Compound & Space group & System & Functional & Remark & Result \\
\hline
Ge2 Lu1 Y1 & Amm2 & - & ML-r2SCAN & - & resistivity ρ at 300 K 29.1 micro-ohm cm \\
Ag(111)/α-cristobalite-type SiO2(101) interface & - & - & ML-r2SCAN+rVV10 & this method failed a lab check & interface separation energy 0.30 J/m² \\
Pm-3m LuMg(110) on Ia-3 Lu2O3(110) & - & - & ML-r2SCAN+rVV10 with HSE06 band edges & this method failed a lab check & electron barrier height 0.94 eV \\
GaSb/GaAs0.0625Sb0.9375 on Al0.5625Ga0.4375Sb(001) & - & - & ML-HSE06 + spin-orbit coupling & this method failed a lab check & conduction band discontinuity ΔE_c (positive if higher in GaAs0.0625Sb0.9375) -0.10 eV \\
Ga2 Mg7 & P-31m & - & ML-r2SCAN & - & bare plasma frequency ω_pl 6.66 eV \\
Al8 Cu4 Sc1 & I4/mmm & V(Cu)^0 defect, at the Cu-rich extreme & ML-r2SCAN & - & formation energy 0.82 eV \\
MnTiO3 (manganese metatitanate) & R-3 & pair of Mn_Ti and Ti_Mn antisite defects, charge: 0 & ML-r2SCAN+U & - & antisite pair formation energy (nearby sites) 1.34 eV \\
Cd9 Cs8 Se15 & Cm & - & ML-HSE06 & - & predicted band gap 1.96 eV \\
Ba2Ra2In2Cu6O13 & P-1 & - & ML-r2SCAN & - & G-modulus 44.3 GPa \\
Ag2 O8 Te3 & P2_12_12_1 & pair of O_Ag and Ag_O antisite defects, charge: 0 & ML-r2SCAN & - & antisite pair formation energy (nearby sites) 2.26 eV \\
Bi5O7I & Ibca & (101) surface, from the bulk band edges & ML-r2SCAN & - & ionization energy 5.54 eV \\
AgGeSbS3 & P21/c & (010) surface & ML-r2SCAN & - & specific surface energy 0.19 J/m² \\
(001) Ru2 Si2 U1 surface & I4/mmm & - & ML-RPBE & - & RPBE adsorption energy of N -1.12 eV \\
As5 Pd9 Ta1 & Pm-3m & - & ML-r2SCAN & - & G-modulus 30.2 GPa \\
Bi3 Br10 Cd1 Pb1 Zn3 & P4/mmm & temperature: 300 & ML-r2SCAN+rVV10 & - & average LTC at 300 K excluding isotope scattering, from r2SCAN Boltzmann transport calculations 0.49 W/(m K) \\
(001) Ag2 Be1 Si1 Te4 surface & I-42m & from the bulk band edges & ML-r2SCAN+rVV10 & - & ionization energy 4.31 eV \\